# ML estimates (not first-principles results)

* As2 Fr2 Ga2 Te1 (P1, No. 1): ML-HSE06 predicted direct band gap with SOC 1.4 eV
* potassium copper phosphate (I-4, No. 82): ML-r²SCAN shifted to the HSE06 gap real part of the refractive index at 589 nm with the electric field perpendicular to c 1.7
* C1 Co2 Pd2 (Pmma, No. 51): ML-r2SCAN lowest energy among non-FM spin configurations, referenced to FM -3 meV per magnetic atom
* Cd2 Er1 (P6/mmm, No. 191): ML-r2SCAN longitudinal speed of sound 3.5 km/s
* Ag1 Ga1 Ni1 Pd1 (F-43m, No. 216): ML-r2SCAN imaginary part of the dielectric constant due to interband transitions at 0.5 eV 24
* H2 Pa1 S8 Sc3 Sr2 (C2/m, No. 12): ML-r2SCAN cohesive energy E_c 5.1 eV/atom
* Se1 Te2 Zn3 (Cc, No. 9), substitutional nickel on the zinc site, in the growth that favours it most: ML-r²SCAN+rVV10 with HSE06 band edges (remark: further charges may be stable) formation energy at the VBM for charge state +2 1.4 eV
* Mo1 Ti2 (I4/mmm, No. 139): ML-r2SCAN imaginary part of the dielectric constant due to interband transitions at 1 eV 38
* sodium hexafluoroplatinate (P321, No. 150): ML-r2SCAN ⟨ω_ph⟩ 275 cm^-1
* As1 Rh2 Si1 Sr1 (I4mm, No. 107): ML-r2SCAN unscreened Drude plasma frequency ħω_p 3.6 eV
* Cu2 La1 (Fd-3m, No. 227): ML-r2SCAN SOC-corrected cohesive energy 4.0 eV/atom
* Cl6 Co1 Ge10 H6 N2 (P-4b2, No. 117): ML-r²SCAN+rVV10 energy separation to the next valence band of the same spin 0.02 eV